Estimated by a model fitted to DFT

compound; method; remark; work of interfacial separation [J m-2]
cubic Ta3Al2C(110)/L21 Co2FeAl(110); ML-predicted r2SCAN+rVV10; -; 3.8
Pca21 ZrO2(100) on C2221 Y3TaO7(010); ML-predicted r2SCAN+rVV10; -; 2
I4/mcm Ta2B(101) on P-3m1 Ag2F(10-10); ML-predicted r2SCAN+rVV10; -; 3.4
tetragonal PbTiO3(100)/rock-salt KH(100); ML-predicted r2SCAN+rVV10; -; 1.8
P63/mmc RhTe(10-10) on P4/nmm LaCuOSe(102); ML-predicted r2SCAN+rVV10; this method failed a lab check: work of separation; 0.5
hexagonal MoC(11-20)/rhombohedral Al6Ge5(10-11); ML-predicted r2SCAN+rVV10; this method failed a lab check: work of separation; 3.1
tetragonal Ta2B(001)/rhombohedral NaTmS2(10-14); ML-predicted r2SCAN+rVV10; this method failed a lab check: work of separation; 2
cubic LaP(100)/cubic Rb2PtCl6(100); ML-predicted r2SCAN+rVV10; -; 0.2
α-MoGe2(001)/tetragonal Zr3GeO8(101); ML-predicted r2SCAN+rVV10; this method failed a lab check: work of separation; 1.6
orthorhombic AgCu2PS4(110)/orthorhombic Ag2GeS3(110); ML-predicted r2SCAN+rVV10; -; 0.3
Pm-3m HoHg(110) on P63/m Nb3Te4(10-10); ML-predicted r2SCAN+rVV10; -; 1.8
Fm-3m Pt(100) on P-4m2 InGaP2(100) [zincblende (110)]; ML-predicted r2SCAN+rVV10; this method failed a lab check: work of separation; 3.5
cubic V3Si(100)/hexagonal AuSn(10-11); ML-predicted r2SCAN+rVV10; -; 2.9
cubic CaTe(100)/tetragonal BaHI(001); ML-predicted r2SCAN+rVV10; -; 0.5
C2/m TaSb2(10-1) on P-31m SrSb2O6(11-20); ML-predicted r2SCAN+rVV10; this method failed a lab check: work of separation; 0.8
tetragonal Mo3B2(100)/trigonal MgCl2(0001); ML-predicted r2SCAN+rVV10; this method failed a lab check: work of separation; 0.5